| Crystal | Space group | Functional | Remark | Result |
|---|---|---|---|---|
| amorphous SiO2/HfO2 with an oxide layer of 50% Gd and 50% Li | - | ML-r2SCAN meta-GGA | a learned potential made the glass; this method failed a lab check; the HfO2 is largely crystalline | threshold shift -0.703 V |
| IrSe₇Sn₃Ti₂ | P1, no. 1 | ML-r2SCAN+rVV10 | - | hole mass 1.39 m_e |